Machine-learning estimates, not calculations

At the ML-r2SCAN+rVV10 level, P63/mmc MnSb(10-11) on I4/mmm K2MgH4(001) (remark: this method failed a lab check: work of separation) shows a work of separation of 0.48 J/m².